# Values estimated by a neural network for possibly hypothetical materials (not simulated directly)

Crystal  Space group  Theory  Remark  Result
YRu2Fe9  No. 166  ML-r²SCAN  -  elastic constant (C33) 278 GPa
Cs3KSnO4  P-1  ML-r²SCAN shifted to the HSE06 gap  -  birefringence at 589 nm 0.023
RbKPbO3  No. 63  ML-r²SCAN  -  estimated least direct gap 1.8 eV
CaCeHfSbN5  No. 69  ML-HSE06  -  estimated least direct gap 2.0 eV
Sr2BiAsS5  No. 36  ML-r²SCAN+rVV10  -  distance to the next valence band 0.46 eV
Cd4MgSe5  No. 160  ML-r²SCAN+rVV10  -  highest longitudinal phonon frequency at gamma 303 cm-1
LaSc5Rh4  No. 123  ML-r²SCAN  probably metallic, and in good metals electrons carry most of the heat  minimum lattice thermal conductivity 0.76 W/(m K)
GeHf2Te4  No. 12  ML-r²SCAN+rVV10  -  reflectance (450 nm) 38 %
CrRuIrGa  Imm2  ML-r²SCAN  -  elastic constant (C12) 164 GPa
Cs3Ca3AlAg4Te2S6  No. 119  ML-r²SCAN+rVV10  -  cohesive energy with spin-orbit coupling 3.8 eV/atom
Ca3La4MgO10  P21/m  ML-r²SCAN+U  -  Young's modulus 147 GPa
Y2P4O13  No. 20  ML-r²SCAN  -  largest longitudinal g 4 mV m/N